Surrogate-model predictions

Within estimated r2SCAN+rVV10, V(110) in contact with LiYF₄(112) (scheelite structure) (remark: this method failed a lab check: a work of adhesion's change between two substrates) is found to have a work of separation of 0.82 J/m².
Fm-3m Rh(110) on I-42d CdSnP2(110) was studied in estimated r2SCAN+rVV10 (remark: this method failed a lab check: work of separation), where its work of separation equals 3.58 J/m².